MgGeP2O8 in No. 7 by ML-r2SCAN+U -> predicted VBM–CBM gap 4.56 eV
interface of GaAsSb (43.75% Sb) with AlAsSb (37.5% Sb), pseudomorphic on GaAs0.3125Sb0.6875(001) by ML-HSE06 + spin-orbit coupling (remark: this method failed a lab check) -> ΔEc (AlAs0.625Sb0.375 relative to GaAs0.5625Sb0.4375) 0.43 eV